# A fitted model's guesses (not calculations)

SmAl3(GdO3)4 in R32 was studied in ML-r2SCAN shifted to the HSE06 gap, where its ordinary refractive index at 589 nm equals 1.98.
BaGa2Te4 in I422, no. 97 was studied in ML-r2SCAN+rVV10 shifted to the HSE06 gap, where its ordinary refractive index at 589 nm equals 3.05.
SrGeAs2 in I-42d, no. 122 was studied in ML-r2SCAN+rVV10 shifted to the HSE06 gap, where its ordinary refractive index at 589 nm equals 4.18.
Within ML-r2SCAN+rVV10 shifted to the HSE06 gap, Cd2HgSe3 in P-6m2, no. 187 is found to have an ordinary refractive index at 589 nm of 2.77.
Cs2Na2CdBi2Cl12 in R-3m, no. 166 was studied in ML-r2SCAN+rVV10 shifted to the HSE06 gap, where its ordinary refractive index at 589 nm equals 1.87.
barium aluminum oxide (BaAl2O4) in R3c, no. 161 was studied in ML-r2SCAN shifted to the HSE06 gap, where its ordinary refractive index at 589 nm equals 1.66.
Within ML-r2SCAN+rVV10 shifted to the HSE06 gap, Cs6Pb3I6Br2F4 in I4/mmm, no. 139 is found to have an ordinary refractive index at 589 nm of 2.06.
Within ML-r2SCAN+rVV10 shifted to the HSE06 gap, KBiVBr6 in P312, no. 149 is found to have an ordinary refractive index at 589 nm of 2.05.